These calculated values have been blurred a little, so none is exact.

With approximate r²SCAN, the interface segregation energy with respect to a bulk-like site in Al0.5Ga0.5As for substitutional Cd on the Al or Ga site at the Al0.5Ga0.5As/GaAs(001) heterointerface (1.56×10¹⁴/cm²) is about 0.0 eV.
Next is a Σ13(320) grain boundary in Mo (second structure) with C at interstitial site 2, where approximate r2SCAN (Ansatz, on a learned potential's structure, mesh ang: 32) puts the per-defect segregation energy at about -2.57 eV.
Approximate HSE | the arsenic-calcium pair (As_N–Ca_Ga) in wurtzite GaN (remark: As_N–Ca_Ga can rearrange into a lower defect) | pairing energy (energy released on pairing) for neutral defects | 0.3 eV
Within approximate r2SCAN (VASP, relaxed), the electron barrier height shift for P for Si in plane 2 (site 4, with 3 Ti and 3 Si as neighbours) at a contact of amorphous Ti0.50Si0.50 on Si, sample 17 comes to about 0.0 eV.
Approximate r²SCAN predicts the interface segregation energy with respect to a bulk-like site in Si0.5Ge0.5 for In in place of Ge or Si at the interface of Si0.5Ge0.5 on Si(110) (1.19×10¹⁴ per cm²) (remark: the alloy is an ordered stand-in) to be 0.07 eV.
The approximate r2SCAN+rVV10 with HSE06 band edges functional places the conduction band offset (WTeS relative to HfSeS) for WTeS on HfSeS at about 0.21 eV.
